Predictions of a model fitted to DFT for real and hypothetical materials (not calculations)

| Formula | Space group | Functional | VBM depth below vacuum [eV] |
|---|---|---|---|
| RaLi₄N₂(110) slab | I4₁/amd, #141 | ML-DFT (r2SCAN) | 2.22 |